Estimated by a model fitted to DFT

Calculations on Im-3m Li(111) on Fm-3m PtIn2(111) with estimated r2SCAN+rVV10 yield an interface separation energy of 1.91 J/m².
With estimated r2SCAN+rVV10, we obtain for orthorhombic Ir₃Si₄(100) deposited on tetragonal BaO₂(001) (remark: this method failed a lab check: work of separation) an interface separation energy of 2.59 J/m².
With estimated r2SCAN+rVV10, we obtain for Fm-3m PrH2(111) on Fm-3m Th(100) an interface separation energy of 1.57 J/m².
Calculations on orthorhombic Pd₃Te₂(010) deposited on tetragonal BaMoO₄(112) with estimated r2SCAN+rVV10 (remark: this method failed a lab check: work of separation) yield an interface separation energy of 0.63 J/m².
With estimated r2SCAN+rVV10, we obtain for hexagonal MgB₂(101̄1) deposited on tetragonal AlInAs₂(001) [zincblende (100)] (remark: this method failed a lab check: work of separation) an interface separation energy of 1.19 J/m².
Calculations on face-centered cubic Pt(110) deposited on tetragonal PrOCl(001) with estimated r2SCAN+rVV10 (remark: this method failed a lab check: work of separation) yield an interface separation energy of 0.89 J/m².
With estimated r2SCAN+rVV10, we obtain for trigonal NiTe₂(0001) deposited on cubic Na₂S(111) (remark: this method failed a lab check: work of separation) an interface separation energy of 0.31 J/m².
Calculations on a film of Ir(001) on orthorhombic perovskite-structured LaInO₃(001) with estimated r2SCAN+rVV10 (remark: this method failed a lab check: a work of adhesion's change between two substrates) yield a work of interfacial separation per unit area of 2.21 J/m².
With estimated r2SCAN+rVV10, we obtain for hexagonal TaSi₂(101̄0) deposited on orthorhombic Pd₂B(010) an interface separation energy of 3.51 J/m².
Calculations on orthorhombic PtGe₂(010) deposited on hexagonal NbSe₂(0001) with estimated r2SCAN+rVV10 yield an interface separation energy of 0.87 J/m².
With estimated r2SCAN+rVV10, we obtain for Pmn21 WTe2(001) on Fm-3m SrF2(111) (remark: this method failed a lab check: work of separation) an interface separation energy of 0.24 J/m².
Calculations on tetragonal Y₂BiO₂(101) deposited on rhombohedral YOF(011̄2) with estimated r2SCAN+rVV10 (remark: this method failed a lab check: work of separation) yield an interface separation energy of 1.23 J/m².
With estimated r2SCAN+rVV10, we obtain for Pmn21 Ag3PS4(010) on Pmn21 Cu2MgSiSe4(010) an interface separation energy of 0.66 J/m².
With estimated r2SCAN+rVV10, we obtain for tetragonal InBi(001) deposited on hexagonal Ru(0001) an interface separation energy of 2.21 J/m².
Calculations on B1 ErAs(100) deposited on orthorhombic Nb₃B₄(001) with estimated r2SCAN+rVV10 yield an interface separation energy of 2.45 J/m².
Calculations on P21/c Co2Al9(101) on F-43m SiC(111)A with estimated r2SCAN+rVV10 (remark: this method failed a lab check: work of separation) yield an interface separation energy of 4.57 J/m².
Calculations on Pm-3m PrCd(110) on Pnma HfSi(110) with estimated r2SCAN+rVV10 yield an interface separation energy of 2.36 J/m².
With estimated r2SCAN+rVV10, we obtain for hexagonal Mg(0001) deposited on rhombohedral LaAlO₃(112̄0) (remark: this method failed a lab check: work of separation) an interface separation energy of 0.93 J/m².
With estimated r2SCAN+rVV10, we obtain for B1 NdTe(100) deposited on tetragonal LaOCl(001) (remark: this method failed a lab check: work of separation) an interface separation energy of 0.37 J/m².
Calculations on hexagonal YSi₂(101̄0) deposited on cubic CdTe(100) with estimated r2SCAN+rVV10 (remark: this method failed a lab check: work of separation) yield an interface separation energy of 0.45 J/m².
Calculations on orthorhombic perovskite BaTiO₃(100) deposited on α-CaF₂(111) with estimated r2SCAN+rVV10 yield an interface separation energy of 0.55 J/m².
Calculations on orthorhombic Ru₅Si₃(010) deposited on orthorhombic LaRh(010) with estimated r2SCAN+rVV10 yield an interface separation energy of 3.16 J/m².
With estimated r2SCAN+rVV10, we obtain for P63/mmc Zr(10-11) on P63/mmc Re(10-11) an interface separation energy of 5.09 J/m².
With estimated r2SCAN+rVV10, we obtain for I41/a BaMoO4(112) on P63/mmc Li3As(0001) an interface separation energy of 0.64 J/m².
With estimated r2SCAN+rVV10, we obtain for hexagonal SrPd₅(0001) deposited on cubic ZrRh₃(100) an interface separation energy of 4.43 J/m².
With estimated r2SCAN+rVV10, we obtain for hexagonal Be(0001) deposited on monoclinic Ni₃Sn₄(100) an interface separation energy of 2.77 J/m².
Calculations on Cmcm LaRh(001) on P63/mmc InGaO3(0001) with estimated r2SCAN+rVV10 (remark: this method failed a lab check: work of separation) yield an interface separation energy of 3.56 J/m².
Calculations on Cmcm CaTi2O4(001) on Pnma Ca2Si(100) with estimated r2SCAN+rVV10 (remark: this method failed a lab check: work of separation) yield an interface separation energy of 1.34 J/m².
With estimated r2SCAN+rVV10, we obtain for orthorhombic ZrGeTe₄(010) deposited on tetragonal AlGaAs₂(112) [zincblende (110)] an interface separation energy of 0.35 J/m².
With estimated r2SCAN+rVV10, we obtain for B2 ThTe(111) deposited on tetragonal Ti₅Si₄(001) an interface separation energy of 2.96 J/m².
Calculations on face-centered cubic Pt(110) deposited on tetragonal Cu₂S(100) with estimated r2SCAN+rVV10 (remark: this method failed a lab check: work of separation) yield an interface separation energy of 2.16 J/m².
Calculations on face-centered cubic Pt(111) deposited on hexagonal CdSe(0001)B with estimated r2SCAN+rVV10 (remark: this method failed a lab check: work of separation) yield an interface separation energy of 2.06 J/m².